Surrogate-model predictions

formula; method; remark; W_sep [J/m²]
V5Si3 (100)/TeO2 (101) stack; estimated r²SCAN+rVV10; this method failed a lab check: work of separation; 4.23
Ti3InN (100)/As2Se3 (010) stack; estimated r²SCAN+rVV10; this method failed a lab check: work of separation; 2.5
P42/mnm CrO2(110) on P63/mmc Ru(10-11); estimated r²SCAN+rVV10; -; 2.36
Y (0001)/Ta-ended TaN (0001) (ε-TaN type) interface; estimated r²SCAN+rVV10; this method has passed no lab check, and failed one on pairs that react; 4.13